Learned estimates of DFT results for known or invented materials:

Within ML-r²SCAN, amorphous Sn50Si30In11Mg9 oxide (remark: a learned potential made the glass) is found to have a DC dielectric constant of 11. melt-quenched amorphous silicon boron titanium oxide (B/(Si+B+Ti) = 0.2, Ti/(Si+B+Ti) = 0.04) was studied in ML-r²SCAN (remark: a learned potential made the glass), where its DC dielectric constant equals 3.8. melt-quenched amorphous germanium niobium oxide (Nb/(Ge+Nb) = 0.42) was studied in ML-r²SCAN (remark: a learned potential made the glass), where its DC dielectric constant equals 10. Within ML-r²SCAN, melt-quenched amorphous indium silicon strontium gallium oxide (Si/(In+Si+Sr+Ga) = 0.12, Sr/(In+Si+Sr+Ga) = 0.1, Ga/(In+Si+Sr+Ga) = 0.04) (remark: a learned potential made the glass) is found to have a DC dielectric constant of 14. Within ML-r²SCAN, melt-quenched amorphous silicon titanium boron aluminum oxide (Ti/(Si+Ti+B+Al) = 0.19, B/(Si+Ti+B+Al) = 0.18, Al/(Si+Ti+B+Al) = 0.15) (remark: a learned potential made the glass) is found to have a DC dielectric constant of 5.6. Within ML-r²SCAN, melt-quenched amorphous Si–Te–Se (35 at.% Si, 13 at.% Te and 52 at.% Se) (remark: a learned potential made the glass) is found to have a DC dielectric constant of 6.6. Within ML-r²SCAN, melt-quenched amorphous boron tellurium oxide (Te/(B+Te) = 0.12) (remark: a learned potential made the glass) is found to have a DC dielectric constant of 4.9. Within ML-r²SCAN, amorphous Hf54Si28B18 oxide (remark: a learned potential made the glass) is found to have a DC dielectric constant of 11. melt-quenched amorphous zirconium germanium hafnium silicon oxide (Zr0.46Ge0.23Hf0.16Si0.15O2) was studied in ML-r²SCAN (remark: a learned potential made the glass), where its DC dielectric constant equals 15. melt-quenched amorphous zirconium magnesium titanium oxide (Mg/(Zr+Mg+Ti) = 0.26, Ti/(Zr+Mg+Ti) = 0.22) was studied in ML-r²SCAN (remark: a learned potential made the glass), where its DC dielectric constant equals 22. Within ML-r²SCAN, melt-quenched amorphous magnesium silicon niobium oxide (Si/(Mg+Si+Nb) = 0.28, Nb/(Mg+Si+Nb) = 0.06) (remark: a learned potential made the glass) is found to have a DC dielectric constant of 9. melt-quenched amorphous aluminum gallium oxide (Al0.68Ga0.32O1.5) was studied in ML-r²SCAN (remark: a learned potential made the glass), where its DC dielectric constant equals 9. melt-quenched amorphous Ge–Sb–Se (25 at.% Ge, 18 at.% Sb and 57 at.% Se) was studied in ML-r²SCAN (remark: a learned potential made the glass), where its DC dielectric constant equals 18. melt-quenched amorphous Si–Se–S (14 at.% Si, 21 at.% Se and 65 at.% S) was studied in ML-r²SCAN (remark: a learned potential made the glass), where its DC dielectric constant equals 5.1. melt-quenched amorphous Sn–Si–Se (7 at.% Sn, 10 at.% Si and 83 at.% Se) was studied in ML-r²SCAN (remark: a learned potential made the glass), where its DC dielectric constant equals 8. Within ML-r²SCAN, melt-quenched amorphous Y-B-O (cation ratio Y:B = 84:16) (remark: a learned potential made the glass) is found to have a DC dielectric constant of 17. melt-quenched amorphous zinc silicon titanium oxide (Si/(Zn+Si+Ti) = 0.28, Ti/(Zn+Si+Ti) = 0.11) was studied in ML-r²SCAN (remark: a learned potential made the glass), where its DC dielectric constant equals 11. Within ML-r²SCAN, melt-quenched amorphous AlSiBON (18.4 at.% Al, 14.1 at.% Si, 10.2 at.% B, 29.8 at.% O and 27.5 at.% N) (remark: a learned potential made the glass) is found to have a DC dielectric constant of 7.5. Within ML-r²SCAN, melt-quenched amorphous ZrLuBiON (23.1 at.% Zr, 14 at.% Lu, 4.1 at.% Bi, 29.4 at.% O and 29.4 at.% N) (remark: a learned potential made the glass) is found to have a DC dielectric constant of 26. Within ML-r²SCAN, melt-quenched amorphous tungsten hafnium oxide (Hf/(W+Hf) = 0.17) (remark: a learned potential made the glass) is found to have a DC dielectric constant of 11. melt-quenched amorphous HfScON (24.9 at.% Hf, 12.8 at.% Sc, 48.6 at.% O and 13.7 at.% N) was studied in ML-r²SCAN (remark: a learned potential made the glass), where its DC dielectric constant equals 22. melt-quenched amorphous gallium tungsten germanium oxide (W/(Ga+W+Ge) = 0.23, Ge/(Ga+W+Ge) = 0.2) was studied in ML-r²SCAN (remark: a learned potential made the glass), where its DC dielectric constant equals 9. melt-quenched amorphous Si–C–O–H (42 at.% Si, 34 at.% C, 5 at.% O and 19 at.% H, ρ = 2.481 g/cm³) was studied in ML-r²SCAN (remark: a learned potential made the glass), where its DC dielectric constant equals 9. amorphous Sn45W28Ga27 oxide was studied in ML-r²SCAN (remark: a learned potential made the glass), where its DC dielectric constant equals 12.